Estimates, from a fitted model

compound | ML-estimated minimum direct gap [eV]
In₃Pr₃Li₂TeO₁₂, 4.6
Rb2SnBr0.46Cl5.54, 4.1
MoK₂C₃SeO₃, 2.9
Ag₄O₃, 0.68
AgFePS₃, 1.5
P2₁ RuGe₃P₃, 1.6
TiBaN₂, 1.8
I-43d Ti3N4, 1.0
Ru₂Fe₂O₇, 0.78
Ge₀.₉₂Sn₀.₀₈Se, 1.0
IrSi₂.₇B₀.₃P₃, 1.8
Ag₂GaBr₅, 3.1
La₀.₆₃Bi₁.₃₇S₃, 1.5
La₄N₂O₃, 2.0
VSb2Se6, 0.79
Cs10Zn4Ge4S17, 3.9
TlSeBr, 2.0
Fm3̄m Cs₂AgBiBr₁.₀₉I₄.₉₁, 2.1
HAsO3, 5.5
Tl2Co3Sn2S8, 1.5
GaMgAsS, 2.5
AsP0.95Sb0.05, 1.2
C2 BaAs₂O₄, 4.6
NaKO, 4.1
Pr₂BeBaO₅, 5.1
BiLaO₃, 3.4
Ni₀.₉₄Cr₀.₀₆MoO₄, 2.7
CuTiSrSe₃, 0.8
AlO, 4.0
ordered Cd₀.₂Mg₀.₈Se₀.₂Te₀.₈, 2.7
Ge₀.₉₆N₀.₀₄, 0.75
Fm-3m Y0.5Sc0.5N, 1.7